Task: estimate the ML-r²SCAN result for Y₇Be₃Cu₁₄Tc in C2/m.
Answer: longitudinal sound velocity v_L 4.68 km/s

Task: estimate the ML-r2SCAN+U result for NiNbO₄ in R32.
Answer: longitudinal sound velocity v_L 6.98 km/s

Task: estimate the ML-r²SCAN result for CaCo₂Sb₂ in I4/mmm.
Answer: longitudinal sound velocity v_L 4.45 km/s

Task: estimate the ML-r²SCAN result for Ti₄Cr₃W in P4/mmm.
Answer: longitudinal sound velocity v_L 5.01 km/s